At the ML model of a learned potential level, amorphous S₈₃Si₈Zr₉ shows a density of 2.21 g/cm³.

According to an ML model of a learned potential, amorphous Si₀.₇₂Mg₀.₂₈OxNy (N/(N+O) = 0.32) has a density of 2.68 g/cm³.